# Predictions of a model fitted to DFT for real and hypothetical materials

Crystal  Symmetry  Functional  DOS at the Fermi level (SOC included) [per eV per atom]
Ca3CrGa12Ge8Pt4  I4/mcm  ML-r²SCAN  0.252
SmAg2Si2  I4/mmm  ML-r²SCAN  0.212
W9Si  P4/nmm  ML-r²SCAN  0.373
Sr6Au2Sn  Immm  ML-r²SCAN  0.587
Ta6VCr5  Immm  ML-r²SCAN  0.89
Ta3NpHf2N6  Immm  ML-r²SCAN  0.330
Si15Mo2W4  I4/mmm  ML-r²SCAN  0.123
Ca3Pd7Au2  R-3m  ML-r²SCAN  0.491
La2AuO4  Cmce  ML-r²SCAN  0.083
TaVOs2  P4/mmm  ML-r²SCAN  0.74
Hf2GaCo3  Imma  ML-r²SCAN  0.349
La5RuSn2  Pmm2  ML-r2SCAN+rVV10  0.82
Ca4Zn6Ga9Ru5Rh  P-3m1  ML-r²SCAN  0.397
Pd4AuIn  C2/m  ML-r²SCAN  0.389
Tl2PdPo2  Immm  ML-r2SCAN+rVV10  0.351
NiRh2La4  C2/m  ML-r²SCAN  0.68
Cr4AuSi3  P63/mmc  ML-r²SCAN  0.477
W2RhPt9  P4/mmm  ML-r²SCAN  0.78
Mg5Cu22PPd4  I4/mcm  ML-r²SCAN  0.306
LaRhPt4  Cmmm  ML-r²SCAN  0.609
Ta11CrGa26Te6  C2/m  ML-r²SCAN  0.257
Ce5AmP6  C2/m  ML-r²SCAN  1.51
MgTa2Mn3  P4/mmm  ML-r²SCAN  0.576
I3Ir2Mo3  Immm  ML-r²SCAN  0.405